Surrogate-model predictions

Calculations on W substituting for Hf in the first coordination shell of one P atom in place of a host O atom in baddeleyite-type HfO2 with ML-predicted HSE06 yield a binding energy for all-neutral constituents of 2.35 eV.

With estimated HSE06, we obtain for a Na interstitial beside an As_N substitution in α-GaN (remark: shallow levels aren't counted) a transition level above valence band (+2/+1) of 0.02 eV.

Calculations on a Ta_W substitution beside Na on the W site in 2H-WSe2 with surrogate HSE06 yield a binding energy (positive if they attract) (Fermi level at the valence band's top) of 0.81 eV.

With estimated DFT-HSE06, we obtain for F on C's site next to interstitial vanadium (V, which isn't a vacancy) in 4H-SiC (P63mc) a binding energy Eb (energy cost of separating the pair) for (F_C–vanadiumᵢ)••• from F_C• + vanadiumᵢ•• of 0.27 eV.

Calculations on Cl migration by the vacancy mechanism in BN (F-43m) (zinc-blende, on N's site, paired with a vacancy of N, charge +3) with estimated r2SCAN yield a migration barrier of 6.89 eV.

Calculations on Ag on Zn's site next to Y on Zn's site in wurtzite ZnO with surrogate HSE06 yield a binding energy (Fermi level at mid-gap) of 0.55 eV.

Calculations on the 1NN complex of one Ge atom in place of a host C atom with an extra Mn atom between lattice sites in C (Fd-3m) with ML-predicted HSE06 yield a binding energy (positive if they attract) (Ge_C(0) + Mn_i(-1) → Ge_C–Mn_i(-1)) of 0.74 eV.

Calculations on the Ti_Al-Ni_i pair in α-Al2O3 with ML-estimated HSE06 yield a binding energy (Fermi level at mid-gap) of 0.53 eV.

With ML-estimated HSE06, we obtain for Li on Zr's site next to Re on Zr's site in monoclinic ZrO2 a binding energy for all-neutral constituents of 6.3 eV.

With surrogate HSE06, we obtain for Ga on the N site next to a Li atom at an interstitial site in 2H-AlN (remark: shallow levels aren't counted) a 0/-1 thermodynamic level (from VBM) of 3.86 eV.

With estimated HSE06, we obtain for a complex of As replacing a Ga atom and a vacancy on the Ga site in zinc-blende GaAs a binding energy of the complex formed via As_Ga(+1) + v_Ga(-3) → As_Ga–v_Ga(-2) of 0.97 eV.

With ML-estimated r2SCAN, we obtain for substitutional Nb on the In sublattice diffusing with a In vacancy in the -2 charge state in zinc-blende InP a migration barrier of 1.79 eV.

Calculations on Ni at a site normally held by Mo and interstitial K on neighbouring sites in bulk 2H-MoS2 with estimated HSE06 yield a pair binding energy at total charge 0 of 0.56 eV.

With ML-predicted r2SCAN, we obtain for the -2 state of Ga-site W with an adjacent Ga vacancy in zinc-blende GaP a migration barrier of 2.44 eV.

With ML-estimated HSE06 hybrid DFT, we obtain for vanadium hopping between interstitial positions in zircon-type HfSiO$_4$ (q=+1) a migration barrier of 0.89 eV.

With surrogate HSE06, we obtain for Si on the Hf sublattice and Be substituting for Zr side by side in Hf0.5Zr0.5O2 in hafnia's polar orthorhombic form, with Hf and Zr in alternate (001) planes (remark: shallow levels aren't counted) a transition level for +2/+1 relative to the VBM of 0.68 eV.